A fitted model's guesses for possibly hypothetical materials (not simulated directly).

crystal	method	remark	work of separation [J/m²]
bilayer NiIS	ML-r2SCAN+rVV10	this method failed a lab check	0.32
bilayer of CaPS3	ML-r2SCAN+rVV10	this method failed a lab check	0.20
bilayer of HfTeS	ML-r2SCAN+rVV10	this method failed a lab check	0.28
bilayer CrAgP2Se6	ML-r2SCAN+rVV10	this method failed a lab check	0.26
bilayer of HfSeS4	ML-r2SCAN+rVV10	this method failed a lab check	0.26
bilayer AlGaS3	ML-r2SCAN+rVV10	this method failed a lab check	0.27
bilayer NiI2 (space group 164)	ML-r2SCAN+rVV10	this method failed a lab check	0.23
bilayer of HfTiS4	ML-r2SCAN+rVV10	this method failed a lab check	0.29
bilayer of MgTl2Te4	ML-r2SCAN+rVV10	this method failed a lab check	0.29
bilayer of HfTe4Br	ML-r2SCAN+rVV10	this method failed a lab check	0.31
bilayer MnAs2Se4	ML-r2SCAN+rVV10	this method failed a lab check	0.31
bilayer of Hf3Se2	ML-r2SCAN+rVV10	this method failed a lab check	0.50
bilayer of Nb3TeSe7	ML-r2SCAN+rVV10	this method failed a lab check	0.35
bilayer of Lu3S4	ML-r2SCAN+rVV10	this method failed a lab check	0.32
bilayer 1T′-CrSe2	ML-r2SCAN+rVV10	this method failed a lab check	0.44
bilayer of CaCl2(H2O)2	ML-r2SCAN+rVV10	this method failed a lab check	0.41
bilayer of NbMoS4	ML-r2SCAN+rVV10	this method failed a lab check	0.38
bilayer of SrHCl	ML-r2SCAN+rVV10	this method failed a lab check	0.37
bilayer PdTe3	ML-r2SCAN+rVV10	this method failed a lab check	0.57
bilayer of AlBr3	ML-r2SCAN+rVV10	this method failed a lab check	0.17
bilayer of Sr2CuO2Br2	ML-r2SCAN+rVV10	this method failed a lab check	0.30
bilayer of Pt2CsS3	ML-r2SCAN+rVV10	this method failed a lab check	0.38
bilayer of NbTe2O5(OH)	ML-r2SCAN+rVV10	this method failed a lab check	0.43
bilayer of TaOBr2	ML-r2SCAN+rVV10	this method failed a lab check	0.23